Surrogate-model predictions

[surrogate r2SCAN+rVV10] cubic PrPt2(100) on an orthorhombic DyCl3(001) substrate (remark: this method failed a lab check: work of separation): work of separation = 1.29 J/m²
[surrogate r2SCAN+rVV10] trigonal ZrTe2(0001) on a monoclinic TaSb2(10-1) substrate: work of separation = 0.33 J/m²
[surrogate r2SCAN+rVV10] Cu3Au(111)/LiYF4(101) (remark: this method failed a lab check: a work of adhesion's change between two substrates): work of separation = 0.45 J/m²
[surrogate r2SCAN+rVV10] Pbcn Mo2C(010) on Pmc21 AlGaN2(010) [wurtzite (10-10)] (remark: this method failed a lab check: work of separation): work of separation = 3.22 J/m²
[surrogate r2SCAN+rVV10] orthorhombic CaTiO3(100) on a tetragonal ZnSiAs2(110) substrate: work of separation = 1.43 J/m²
[surrogate r2SCAN+rVV10] cubic Co2MnSn(100) on a tetragonal CaHCl(001) substrate (remark: this method failed a lab check: work of separation): work of separation = 0.6 J/m²
[surrogate r2SCAN+rVV10] P6/mmm YB2(10-11) on Pm-3m TlCl(110) (remark: this method failed a lab check: work of separation): work of separation = 1.07 J/m²
[surrogate r2SCAN+rVV10] Sr(001) on Ti-ended Ti2GaC(0001) (211 MAX structure) (remark: this method has passed no lab check, and failed one on pairs that react): work of separation = 1.67 J/m²
[surrogate r2SCAN+rVV10] hexagonal Be(0001) on a cubic SnF3(100) substrate (remark: this method failed a lab check: work of separation): work of separation = 0.64 J/m²
[surrogate r2SCAN+rVV10] cubic Au(110) on a cubic ZnCr2O4(110) substrate (remark: this method failed a lab check: work of separation): work of separation = 1.21 J/m²
[surrogate r2SCAN+rVV10] P21/c Ca3WO6(001) on F-43m LiAlGe(110): work of separation = 1.11 J/m²
[surrogate r2SCAN+rVV10] Hf(0001)/NbN(001) (remark: this method has passed no lab check, and failed one on pairs that react): work of separation = 3.14 J/m²
[surrogate r2SCAN+rVV10] hexagonal Sc5Ge3(10-10) on a W(111) [Im-3m] substrate: work of separation = 3.98 J/m²
[surrogate r2SCAN+rVV10] P63/mmc Hf(10-11) on Fm-3m Al(111): work of separation = 3.12 J/m²
[surrogate r2SCAN+rVV10] hexagonal Nb2GaC(0001) on an orthorhombic RbO(011) substrate (remark: this method failed a lab check: work of separation): work of separation = 0.49 J/m²
[surrogate r2SCAN+rVV10] I4/mcm V5Si3(100) on Fm-3m Cu(100): work of separation = 3.61 J/m²
[surrogate r2SCAN+rVV10] cubic Yb(100) on a tetragonal Sn(100) substrate: work of separation = 1.85 J/m²
[surrogate r2SCAN+rVV10] monoclinic TiO(201) on a cubic AlAs(110) substrate (remark: this method failed a lab check: work of separation): work of separation = 1.7 J/m²
[surrogate r2SCAN+rVV10] trigonal Sc2C(0001) on a cubic Fe(100) substrate: work of separation = 3.26 J/m²
[surrogate r2SCAN+rVV10] hexagonal LiPd(10-11) on an orthorhombic YScO3(110) substrate (remark: this method failed a lab check: work of separation): work of separation = 1.76 J/m²
[surrogate r2SCAN+rVV10] orthorhombic V2C(010) on a trigonal GaPO4(10-12) substrate (remark: this method failed a lab check: work of separation): work of separation = 2.97 J/m²
[surrogate r2SCAN+rVV10] P21/m Nb2Se3(10-1) on Fd-3m ScNi2(111): work of separation = 1.84 J/m²
[surrogate r2SCAN+rVV10] cubic YZn(110) on a rhombohedral GaF3(10-14) substrate (remark: this method failed a lab check: work of separation): work of separation = 2.97 J/m²
[surrogate r2SCAN+rVV10] trigonal Sc2C(0001) on an orthorhombic CaZrO3(010) substrate (remark: this method failed a lab check: work of separation): work of separation = 1.75 J/m²
[surrogate r2SCAN+rVV10] cubic Ac(111) on a rhombohedral BaTiO3(11-20) substrate (remark: this method failed a lab check: work of separation): work of separation = 1.55 J/m²
[surrogate r2SCAN+rVV10] hexagonal Ti2InN(0001) on a cubic HoHg(110) substrate: work of separation = 3.15 J/m²
[surrogate r2SCAN+rVV10] Fm-3m BaTe(100) on P213 FeSi(100): work of separation = 1.04 J/m²
[surrogate r2SCAN+rVV10] monoclinic Ta2Se3(10-1) on a hexagonal Tl(10-11) substrate: work of separation = 0.61 J/m²
[surrogate r2SCAN+rVV10] P6222 NbSi2(0001) on Fd-3m MgCu2(111): work of separation = 4.17 J/m²
[surrogate r2SCAN+rVV10] orthorhombic Ni2Ge(101) on a hexagonal YCu5(0001) substrate: work of separation = 3.16 J/m²
[surrogate r2SCAN+rVV10] tetragonal Ti4O5(001) on a cubic Li2AgSb(100) substrate (remark: this method failed a lab check: work of separation): work of separation = 1.32 J/m²
[surrogate r2SCAN+rVV10] cubic ZnGa2O4(110) on an orthorhombic LaScO3(100) substrate: work of separation = 2.75 J/m²